Output of a DFT surrogate.

| Compound | Space group | Method | Elastic constant (C44) [GPa] |
|---|---|---|---|
| rhombohedral ordered Mo₁.₅W₁.₅Al | R3̄ | ML-r²SCAN | 137 |
| hexagonal ScPt₃Si₄ | P6₃/m | ML-r²SCAN | 64 |
| tetragonal CdCl₂ | I4̄2d | ML-r²SCAN+rVV10 and r²SCAN | 7 |
| orthorhombic CaPt₂O₃ | Amm2 | ML-r²SCAN | 37 |
| tetragonal Sr₃Sn | P4/mmm | ML-r²SCAN | 16 |
| tetragonal Sr₃Sc₂O₆ | P4₂/m | ML-r²SCAN+U | 45 |
| orthorhombic Ba₂RhIr₂ | Imm2 | ML-r²SCAN | 18 |
| tetragonal MnCrTe₃Se | I4/mmm | ML-r²SCAN+rVV10 | 16 |
| tetragonal Ba₂SrAl₃Sn₄ | P4̄m2 | ML-r²SCAN | 21 |
| monoclinic PdTi₂S₆ | C2/m | ML-r²SCAN+rVV10 | 29 |
| tetragonal CrNi₆Pd | P4/mmm | ML-r²SCAN | 124 |
| tetragonal ordered YNbGe₀.₅Si₀.₅ | P4mm | ML-r²SCAN | 71 |
| V5Ru4Ir | P4/mmm | ML-r²SCAN | 105 |
| monoclinic MnZnCu₂Ni₂Hg₂O₉ | P2₁/m | ML-r²SCAN+U | 20 |
| orthorhombic Ca₃Pd₂Sn₂ | Immm | ML-r²SCAN | 21 |
| monoclinic Na₂CaAlInS₄Cl₂ | C2/m | ML-r²SCAN+rVV10 | 16 |
| orthorhombic Sc₄S₃ | Cmmm | ML-r²SCAN | 46 |
| tetragonal Cs₂Sb | I4/mmm | ML-r²SCAN | 4 |
| monoclinic Y₄Mg₂SbPd₂S₁₄ | P2₁/m | ML-r²SCAN | 33 |
| orthorhombic BiCr₂TiO₈ | Cmmm | ML-r²SCAN+U | 100 |
| cubic LaGa₁₃ | Fm3̄c | ML-r²SCAN | 28 |
| rhombohedral AsRh₅Pd₄ | R3 | ML-r²SCAN | 72 |
| Li4BiGaO6 | C2 | ML-r²SCAN | 54 |
| rhombohedral Ba₃Ge₉Bi₁₀P₇ | R3m | ML-r²SCAN+rVV10 | 20 |